# Output of a DFT surrogate for possibly hypothetical materials (not first-principles results)

[ML-r2SCAN+rVV10] stack of two WCdTeO₆ monolayers (remark: this method failed a lab check): separation work = 0.555 J m⁻²
[ML-r²SCAN] Ca2Al2ZnO6 (space group P63/m): formation energy per atom = -2.96 eV per atom